Estimated by a model fitted to DFT

formula & functional & remark & W_sep [J/m2] \\
\hline
P63/mmc Ho(0001) on P-3m1 SrMg2Sb2(0001) & ML-r²SCAN+rVV10 & this method failed a lab check: work of separation & 1.61 \\
TaNi3(001)/ScPt3(111) interface & ML-r²SCAN+rVV10 & - & 4.21 \\
Ta2AlC(0001)/PdSe2(001) interface & ML-r²SCAN+rVV10 & this method failed a lab check: work of separation & 3.11 \\
R-3m Ti8C5(01-12) on Pnma TiB(001) & ML-r²SCAN+rVV10 & - & 5.47 \\